Ba6Sb5O15 in P212121 was studied in ML-r2SCAN+U (remark: without LO-TO splitting), where its ω_max(Γ) equals 737 1/cm. Sn5Cd2NF15 (130) in P4/m (from the bulk band edges) was studied in ML-r2SCAN, where its valence band maximum below the vacuum level equals 6.7 eV.